Estimates, from a fitted model

# ML-estimated total thermal conductivity [W/(cm K)]; ML-estimated indentation hardness [GPa]; ML-estimated Young's modulus [GPa]
Ce1 O1 S2 Sb1 | 0.0091 2.6 75
Lu2 Pt12 Sb7 | 0.063 4.4 100
RbSrCl3 | 0.0129 0.34 27
AsPbSe3 | 0.0063 0.8 37
Cl2 Cu1 N1 Sb1 [No. 63] | 0.0118 1.7 46
Cs2 O9 Si3 Sn2 | 0.0153 4.8 58
K2 O6 Ti1 W1 | 0.053 7.3 210
Al1 Dy1 S3 | 0.0138 3.8 90
Al1 Ni1 Pt1 | 0.169 5.7 190
Sr4Ta2O9 | 0.0230 5.8 130
F4 Nb6 O14 Zn1 | 0.0169 7.4 150
La2 Ni2 O7 Si1 [No. 113] | 0.0289 9 170
MnNi0.7Cu0.3Sb | 0.253 4.1 120
Cu3 Ir2 O7 | 0.108 8 140
Ag0.135Cu0.54Ga0.645Ge0.345S2 | 0.0131 4.2 75
Cu0.03Te2Au0.97Ag3 | 0.00301 0.69 31
Co5 Nd3 O12 | 0.052 12 190
Ag2 O6 Te1 Ti1 [No. 146] | 0.0132 4.5 80
GeO | 0.064 3.5 74
Ba2.5Ce0.001F0.5 | 0.0312 0.53 15
KDyW2O8 | 0.0289 4.3 100
Ag2 F4 Ni1 | 0.0123 1.6 47
P0.93Al0.07 | 0.057 5.1 55
Pt1 Sb3 | 0.054 4.7 120